Read every value below as a machine-learned estimate of what the stated method would give, not as a calculation or measurement. Some random noise has been added.

With ML-estimated HSE06, the neutral-pair binding energy for the Mn interstitial as a nearest neighbour of substitutional Sc on the Ge site in SiGe, ordered as zinc blende (the real alloy is random) is 1.74 eV.
The interface segregation energy for an extra S atom between lattice sites in the interfacial region of amorphous SiO2/SiGe3(001) (remark: an idealized interface; a learned potential made the glass), according to ML-estimated r2SCAN, is -2.8 eV.
The predicted interstitial detachment energy (cost of moving the added interstitial far from the cluster, all species neutral) for an interstitial Co atom bound to the AlV complex in silicon, using ML-estimated HSE06, is 3.02 eV.
Within ML-estimated HSE06, the incremental interstitial binding energy for the S_i defect trapped by a vacant site bordered by one C in substitutional positions in germanium (remark: all defects neutral) comes to about 3.9 eV.
The ML-estimated HSE06 interstitial trapping energy (energy before capture minus energy after, neutral charge states throughout) for a cluster of four Be substituted next to a vacancy in germanium with one Ta atom in an interstitial position attached is 2.44 eV.
Entry for the NbRh3/Si(001) heterointerface hosting an extra Pt atom between lattice sites (remark: an idealized interface): ML-estimated r2SCAN segregation energy (final minus initial energy as the dopant leaves the semiconductor interior for the best interface site) = about -2.1 eV.
According to ML-estimated r2SCAN, the interfacial work of separation for Cu3Au(111) on ZrO2(101) (tetragonal zirconia structure) with P at an areal density of 10.3 nm^-2 where the two meet (remark: not checked against measurements) equals 0.0 J/m².
According to ML-estimated r2SCAN, the dopant segregation energy (positive if the dopant prefers the semiconductor interior to every interface site) for one vanadium atom in an interstitial position at the interface between Ag and Ge(111) (remark: an idealized interface) equals -1.1 eV.
Note that the ML-estimated HSE06 incremental interstitial binding energy for the complex formed when interstitial Zr joins a single Sn2V defect in Ge (Fd-3m) (remark: all defects neutral) is about 2.0 eV.
At the ML-estimated r2SCAN+rVV10 level, the interfacial work of separation for Ag(111) on C-ended WC(0001) (tungsten carbide structure) with B at an areal density of 5.9 nm^-2 trapped beneath the film (remark: this method has passed no lab check, and failed one on pairs that react) is about 1.8 J/m2.
Within the ML-estimated r2SCAN approximation, the segregation energy for the Fe_i defect located at the Si(001)/LaCu2 boundary (remark: an idealized interface) takes the value -1.5 eV.
